# Learned estimates of DFT results for known or invented materials (not simulated directly)

Within ML-DFT (r2SCAN), Dy2MgHfO6 (P21/c) is found to have a compression modulus of 169 GPa.